Within ML-r2SCAN+rVV10, glassy Ti0.7Ta0.23Pb0.07O2.04 (remark: a learned potential made the glass) is found to have a volumetric mass density of 5.5 g/cc.